Machine-learning estimates, not calculations

[surrogate HSE06] alpha-Al2O3 [R-3c], nearest-neighbour configuration of one Li atom in an interstitial position and Si substituting for Al: complex binding energy, Si_Al(-1) + Li_i(-1) → Si_Al–Li_i(-2) = 2.24 eV
[ML-estimated HSE06] bixbyite In2O3 [Ia-3], Se_O substitution next to Zr substituting for In (remark: shallow levels aren't counted): transition level above valence band (+3/+1) = 1.01 eV
[ML-predicted HSE06] 4H-SiC, C-on-Si substitution with a single Fe interstitial as its nearest neighbour: binding energy (positive if they attract) (C_Si(0) + Fe_i(+2) → C_Si–Fe_i(+2)) = 1.75 eV
[ML-predicted HSE06] cubic GaAs, extra, interstitial F atom beside Ga substituting for As: charge-conserving binding energy for Ga_As(-2) + F_i(-1) → Ga_As–F_i(-3) = -0.44 eV
[ML-predicted HSE06] 2H-WS2 [P63/mmc], nearest-neighbour configuration of substitutional S on the W site and one Mo atom in place of a host W atom: binding energy evaluated at the conduction band's bottom = -0.01 eV
[ML-predicted HSE06] BN [F-43m], extra, interstitial Ni atom beside a vacancy on the N site: binding energy (positive if they attract) (Fermi level at mid-gap) = 2.44 eV
[ML-estimated HSE06] HfSiO4, Se_int(-2), zircon-type: activation energy for migration = 0.47 eV
[ML-predicted HSE06] alpha-quartz SiO2, single Zn atom replacing Si with Mg substituting for Si as its nearest neighbour: binding energy (positive if they attract) (Mg_Si(-2) + Zn_Si(-2) → Mg_Si–Zn_Si(-4)) = -2.71 eV
[ML-predicted HSE06] 2H-WSe2, nearest-neighbour pair of one Zn atom in place of a host W atom and Cl occupying one Se site (remark: shallow levels aren't counted): transition level above valence band (-2/-3) = 1.37 eV
[ML-predicted HSE06] C [Fd-3m], Pd-on-C substitution immediately neighbouring the Co interstitial (remark: shallow levels aren't counted): position of the +1/0 level above the VBM = 1.65 eV
[surrogate HSE06] cassiterite (SnO2), Be_i interstitial beside lanthanum in place of one tin atom: binding energy of the +2 complex = 0.61 eV
[ML-predicted r2SCAN] hexagonal La2O3, Ag on interstitial sites in the +2 charge state: long-range migration barrier = 1.11 eV